Surrogate-model predictions for real and hypothetical materials.

formula, symmetry, functional, remark, result
ScRh on 6H-SiC(0001), -, ML-r²SCAN with HSE06 band edges, this method failed a lab check, electron Schottky barrier 1.16 eV
Co₃CsCu₅O₁₀Zn, P2₁/c, ML-r²SCAN+U, -, predicted energy band gap 0.68 eV
β-Al0.5In0.25Ga1.25O3/β-Al0.75In0.25GaO3 on β-Al1.25In0.25Ga0.5O3(001), -, an ML model of a dielectric-dependent hybrid with spin–orbit coupling, this method failed a lab check, valence band offset (first layer relative to the second layer) 0.10 eV
As₂S₃Sc₄, I4/mmm, ML-r²SCAN+rVV10, -, plasma energy 1.83 eV